Crystal  Functional  Remark  Electron barrier [eV]
NbN(100) (Fm-3m)/SrTiO3(100) (Pm-3m) contact, fit 2  ML-r2SCAN+rVV10 with HSE06 band edges  this method failed a lab check  0.13
Cmcm LaRh(010) on Ia-3d Y3Al5O12(110)  ML-r2SCAN+rVV10 with HSE06 band edges  this method failed a lab check  1.68